A fitted model's guesses for real and hypothetical materials:

crystal, symmetry, functional, average linear CTE at room temperature (r2SCAN) [10⁻⁶/K]
aluminium antimonate (AlSbO₄), "P2/m, no. 10", "ML-r2SCAN, quasi-harmonic to first order", 5